Estimated by a model fitted to DFT

| crystal | functional | separation work [J/m²] |
|---|---|---|
| Fm-3m PaN(100) on P-62m Pt2Ge(10-11) | ML-estimated r2SCAN+rVV10 | 3.51 |